Predictions of a model fitted to DFT for known or invented materials

Crystal & Space group & Case & Functional & Remark & Result \\
\hline
Ga3Sr on amorphous ZrO2 & - & - & ML-r2SCAN & a learned potential made the glass; this method failed a lab check & effective work function 3.56 eV \\
BaTiSi3O9 & P-6c2 & - & ML-DD-r²SCANH with spin-orbit coupling & - & predicted band gap 6.86 eV \\
Rb2BO2(OH) & Pnma & - & ML-r2SCAN & - & energy of formation -2.01 eV per atom \\
Zn7O2(PO6)(PO4) & Imma & - & ML-r2SCAN & - & hole mass 1.77 m_e \\
Li2TaNbO6 & R3 & - & ML-r2SCAN & - & energy of formation -2.86 eV per atom \\
La impurity in Pt at T = 750 K & - & - & ML-r2SCAN & - & free energy of segregation to grain boundaries -1.37 eV \\
Mn3Rh & I4/mmm & (114) surface & ML-r2SCAN & - & work function 4.48 eV \\
Cu5Te4(0001) slab & P-3m1 & - & ML-r2SCAN & - & work function 5.07 eV \\
PdSiTe4 & C2/c & - & ML-r²SCAN+rVV10 & - & energy of formation -0.14 eV per atom \\
a-Zn0.54Ta0.25Si0.21Ox & - & - & ML-r²SCAN with HSE06's shift & a learned potential made the glass; this method failed a lab check & predicted Tauc gap 4.53 eV \\
MgS0.1875Se0.8125/In0.75Al0.25As on InAs0.75P0.25(110) & - & - & ML-HSE06 with spin–orbit coupling & this method failed a lab check & electron barrier from the first layer into the second -0.84 eV \\
4H SiC (11-20) covered by tetragonal KAlF4 (102) & - & - & ML-r²SCAN+rVV10 with HSE06 band edges & - & valence offset (film less substrate) -5.66 eV \\